Estimates from a network trained on simulations:

When K2MgCoF6 (potassium magnesium cobalt fluoride) in P6_3/mmc, hexagonal is calculated with ML-r2SCAN+U, the gap to the next-higher conduction band in the same spin channel is 0.23 eV. We ran ML-r2SCAN+rVV10 on Mg21 Mn3 O16 S8 in Pmmn, orthorhombic and found that its gap to the next-higher conduction band in the same spin channel is 0.13 eV. When GdMg2IrH8 (gadolinium magnesium iridium hydride) in P-3m1, trigonal is calculated with ML-r²SCAN, the gap to the next-higher conduction band in the same spin channel is 0.52 eV. When Ag3CuF7 (silver copper fluoride) in Cc, monoclinic is calculated with ML-r2SCAN+U, the gap to the next-higher conduction band in the same spin channel is 0.01 eV. When Li1 Mn1 O9 P3 in P2_12_12_1, orthorhombic is calculated with ML-r²SCAN, the gap to the next-higher conduction band in the same spin channel is 0.52 eV. When Mn3Sb4(N2H4)2(OH)2Cr8 in P-1 is calculated with ML-r2SCAN+rVV10, the gap to the next-higher conduction band in the same spin channel is 0.09 eV. When NiIn2GeO6 in P21/c is calculated with ML-r2SCAN+U, the gap to the next-higher conduction band in the same spin channel is 1.77 eV. We ran ML-r2SCAN+rVV10 on CsLuMnO3 (cesium lutetium manganese oxide) in Cmcm, orthorhombic and found that its gap to the next-higher conduction band in the same spin channel is 0.77 eV.